At the ML-DFT-r2SCAN level, rhombohedral Sc2Mg2Zr (R-3m, No. 166) shows a G of 29 GPa.